Properties predicted by machine learning for materials that may not exist (not first-principles results)

Crystal, Symmetry, Functional, me*[001] [m_0]
AgCl₄Cu₂K, I222, ML-r2SCAN+rVV10, 0.60